Values estimated by a neural network (not first-principles results)

cubic NaBr(100)/rhombohedral KDyS2(0001) junction, coincidence cell 2
functional: ML-r2SCAN+rVV10
remark: this method failed a lab check
ideal work of separation: 0.17 J/m^2

a-SiO2-La2O3-SrO (molar ratio 78.6:15.6:5.8)
functional: ML-HSE06 hybrid DFT
remark: a learned potential made the glass
estimated band gap including tail states: 5.77 eV

Ba5SrIn4 (space group C2/m)
functional: ML-r2SCAN meta-GGA
elastic shear modulus: 10.2 GPa

triclinic AuAl15S8Se8 (space group #1), (101)-oriented surface
functional: ML-r2SCAN meta-GGA
surface energy σ: 0.54 J/m^2

fcc Pd, isolated Al solute atom
functional: ML-r2SCAN meta-GGA
solution energy relative to the elemental solute: -2.68 eV

GaAs0.75P0.25/In0.375Ga0.625P on GaAs(110)
functional: ML-HSE06 with spin–orbit coupling
remark: this method failed a lab check
conduction-band edge of In0.375Ga0.625P above that of GaAs0.75P0.25: 0.11 eV

BaCd/a-Al2O3
functional: ML-r2SCAN meta-GGA
remark: a learned potential made the glass; this method failed a lab check
metal gate effective work function: 3.27 eV

orthorhombic Sr2InPS5 (space group #36)
functional: ML-r2SCAN+rVV10
conduction-band effective mass: 0.53 m0

W(110) on SnO2(110) (rutile structure)
functional: ML-r2SCAN+rVV10
remark: this method failed a lab check
ideal work of separation: 2.58 J/m^2

amorphous Al62Ti19Hf19 oxide
functional: ML-r2SCAN meta-GGA
remark: a learned potential made the glass
static dielectric constant: 13.6

a-La2O3-WO3-Al2O3 (molar ratio 31.2:55.1:13.8)
functional: ML-r2SCAN+rVV10
remark: a learned potential made the glass
ρ: 5.99 g/cm3

hexagonal Sr3Ta6Ge4O26 (space group #189), As atom occupying a Ge lattice site (As_Ge)
functional: ML-r2SCAN with HSE06 band edges
remark: further charges may be stable
trap level Et − Ev (0/-1): 3.71 eV

amorphous Si56La40Sr4 oxide
functional: an ML model of a learned potential
ρ: 4.18 g/cm3

monoclinic Ag2CdGeTeSe3 (space group #8), Sr atom occupying an Ag lattice site (Sr_Ag)
functional: ML-r2SCAN+rVV10 with HSE06 band edges
remark: further charges may be stable
trap level Et − Ev (+1/0): 0.67 eV

monoclinic CsAgTe2 (space group #12)
functional: ML-HSE06, on the structure from r2SCAN+rVV10
ion-clamped dielectric constant from the HSE06 hybrid functional: 7.74

tetragonal W2B(001) on a tetragonal ZrO2(100) substrate, coincidence cell 3
functional: ML-r2SCAN+rVV10 with HSE06 band edges
remark: this method failed a lab check
Ec − EF at the interface: 1.35 eV

hexagonal Sr2Si (space group #189), (10-10)-oriented surface
functional: ML-r2SCAN meta-GGA
work function Φ: 2.24 eV

orthorhombic W5MnIr6 (space group #71)
functional: ML-r2SCAN meta-GGA
elastic shear modulus: 181 GPa

Y0.5Bi0.5AlO3/LaAlO3 on LSAT(001)
functional: an ML model of a dielectric-dependent hybrid with spin–orbit coupling
remark: this method failed a lab check
conduction-band edge of LaAlO3 above that of Y0.5Bi0.5AlO3: 0.63 eV

Al2In5Ga3N10 (space group P-1), at 300 K
functional: ML-r2SCAN meta-GGA
isotopically pure lattice thermal conductivity: 44 W/m-K

triclinic Ba2Nd2Sc2O11 (space group #2), (02-1)-oriented surface
functional: ML-r2SCAN meta-GGA
remark: 4f levels left out
ionization potential (IP): 4.64 eV

tetragonal ordered GaAs0.5P0.5 (space group #115), Li interstitial (Li_i)
functional: an ML model of the study of a defect (r2SCAN+rVV10, against HSE06's band edges)
remark: further charges may be stable
defect formation energy E_f (EF at midgap, most favorable chemical potentials): 0.72 eV

monoclinic HfO2(10-1)/cubic CsBr(110) junction
functional: ML-r2SCAN+rVV10
remark: this method failed a lab check
ideal work of separation: 0.65 J/m^2

V4HgTe2 (space group I4/mmm)
functional: ML-r2SCAN meta-GGA
incompressibility: 37.9 GPa